Estimates for ideal, clean interfaces

formula	method	work of separation [J/m²]
film of cubic Ar(100) on triclinic HfZrO₄(101) [baddeleyite (-101)]	surrogate r2SCAN+rVV10	0.19
film of α-Ga(001) on β′-TaRu(101)	surrogate r2SCAN+rVV10	3.05